Properties predicted by machine learning for materials that may not exist (not calculations):

Within ML-r2SCAN meta-GGA, Y$_{4}$GaSb$_{3}$ [#166] is found to have an elastic constant (C44) of 44.2 GPa.
Ti2Ni2Al2BaSi [P-4m2] was studied in ML-r2SCAN meta-GGA, where its elastic constant (C44) equals 42.2 GPa.
Within ML-r2SCAN+rVV10, Ca$_{2}$Bi$_{2}$Sb$_{2}$Ag [#2] is found to have an elastic constant (C44) of 20.1 GPa.
Within ML-r2SCAN meta-GGA, Rh$_{6}$Mg$_{5}$Ga [#71] is found to have an elastic constant (C44) of 85.1 GPa.
TlTiCl$_{3}$ [#1] was studied in ML-r2SCAN+U+rVV10, where its elastic constant (C44) equals 7.3 GPa.
Sc$_{4}$SnTe$_{2}$ [#122] was studied in ML-r2SCAN+rVV10, where its elastic constant (C44) equals 30.3 GPa.
Within ML-r2SCAN meta-GGA, Sr2Ru5 [C2/c] is found to have an elastic constant (C44) of 29.0 GPa.
Within ML-r2SCAN+rVV10, Ni2AuPdTe4 [I-42m] is found to have an elastic constant (C44) of 14.2 GPa.